Estimates, from a fitted model

Columns: ML-estimated transverse sound velocity [km/s]; ML-estimated thermal conductivity λ [W/(cm K)]; ML-estimated highest zone-center phonon frequency [meV]; ML-estimated incompressibility [gigapascals]; ML-estimated formation energy [eV per atom]
Ni$_4$TiHf$_2$Li$_4$: 2.30 0.20 54.7 90 -0.24
H$_2$AlN: 4.29 0.20 320 35 -0.71
Zr$_{0.9}$Ti$_{0.1}$: 2.37 0.14 23.3 90 -0.07
Y$_4$Sr$_3$Si$_7$O$_{23}$: 3.60 0.025 130 110 -3.5
Fe$_2$Sr$_3$Si$_3$O$_{12}$: 4.05 0.053 120 140 -3.0
MnNi0.99Pd0.01As: 2.45 0.077 34.5 100 -0.36
InMn$_4$CsSb$_4$Te$_{12}$: 1.67 0.0063 24.5 29 -0.37
Zn$_{0.98}$Ga$_{0.02}$P$_{0.01}$Se$_{0.99}$: 2.32 0.09 30.7 63 -0.8